ML-r2SCAN meta-GGA gives crystalline Ti3HfC4 on a-ZrO2 (remark: a learned potential made the glass) an unrelaxed work of separation of 1.99 J/m^2.

ML-r2SCAN meta-GGA gives LuFe on amorphous Al2O3 (remark: a learned potential made the glass) an unrelaxed work of separation of 2.99 J/m^2.